Estimates from a network trained on simulations for materials that may not exist (not first-principles results):

* β-Co(110)/Rb2PtS2(011) interface, lattice match 2: ML-r2SCAN+rVV10 (remark: this method failed a lab check) work of separation 0.98 J/m²
* F-43m TiPtGe(110) on P63mc GaN(10-10): ML-r2SCAN+rVV10 (remark: this method failed a lab check) work of separation 2.53 J/m²
* I4/mmm K2MgH4(001) on R-3c GaF3(0001): ML-r2SCAN+rVV10 (remark: this method failed a lab check) work of separation 0.65 J/m²
* Na2O(110)/BaMg2P2(0001) interface: ML-r2SCAN+rVV10 (remark: this method failed a lab check) work of separation 1.26 J/m²